Machine-learning estimates, not calculations

Within estimated HSE06, a single F interstitial and the V_O defect on neighbouring sites in α-quartz SiO2 is found to have a binding energy (positive if they attract) (v_O(0) + F_i(-1) → v_O–F_i(-1)) of 0.49 eV.
Within surrogate HSE06, a complex of Fe in place of one Al atom and P substituting for Al in wurtzite AlN is found to have a complex binding energy for total charge -3 of -0.13 eV.
Ag substituting for Si and substitutional Si on the C site side by side in 4H-SiC was studied in ML-predicted HSE06, where its pair binding energy for a Fermi level at the valence band's top equals 2.64 eV.
The nearest-neighbour configuration of Cu substituting for Al and one Zr atom in place of a host Al atom in corundum (Al2O3) was studied in ML-HSE06, where its neutral-state association energy equals 5.48 eV.